Crystal  Method  Interfacial energy [J m⁻²]
HfRh3/Si (001) interface  ML-r2SCAN meta-GGA  -0.93